Estimates from a network trained on simulations for real and hypothetical materials.

Q: What does an ML model of a learned potential give for amorphous Ge–Y–O (31.1 at.% Ge, 2.7 at.% Y and 66.2 at.% O)?
A: The ρ_mass is 3.35 g/cm^3.

Task: estimate the ML model of a learned potential result for amorphous Mg35Al33As28Y4 oxide.
Answer: ρ_mass 3.38 g/cm^3

Task: estimate the ML model of a learned potential result for amorphous As14Si19Te67.
Answer: ρ_mass 4.79 g/cm^3

Task: estimate the ML model of a learned potential result for amorphous Si–Y–Sr–O (24.9 at.% Si, 5.8 at.% Y, 5.4 at.% Sr and 63.9 at.% O).
Answer: ρ_mass 3.06 g/cm^3

Task: estimate the ML model of a learned potential result for amorphous Al66Ta16La14Si4 oxide.
Answer: ρ_mass 4.58 g/cm^3

Task: estimate the ML model of a learned potential result for amorphous Al32Si31Sc29La8 oxynitride with 11% N.
Answer: ρ_mass 3.39 g/cm^3

Task: estimate the ML model of a learned potential result for amorphous Si–Al–Ti–O (25.8 at.% Si, 6.5 at.% Al, 2.1 at.% Ti and 65.6 at.% O).
Answer: ρ_mass 2.27 g/cm^3

Q: What does an ML model of a learned potential give for amorphous Si–La–O (20.8 at.% Si, 15.1 at.% La and 64.2 at.% O)?
A: The ρ_mass is 4.16 g/cm^3.

Task: estimate the ML model of a learned potential result for amorphous SiSbTeSe (atomic ratio Si:Sb:Te:Se = 18:11:29:42).
Answer: ρ_mass 4.31 g/cm^3

Q: What does an ML model of a learned potential give for amorphous AlSbSe (atomic ratio Al:Sb:Se = 8:16:76)?
A: The ρ_mass is 4.59 g/cm^3.

Task: estimate the ML model of a learned potential result for amorphous Ga–Sr–Sc–O (20.1 at.% Ga, 14.1 at.% Sr, 8.6 at.% Sc and 57.2 at.% O).
Answer: ρ_mass 4.20 g/cm^3

Task: estimate the ML model of a learned potential result for amorphous Si–Sc–O (22.1 at.% Si, 13.5 at.% Sc and 64.4 at.% O).
Answer: ρ_mass 2.71 g/cm^3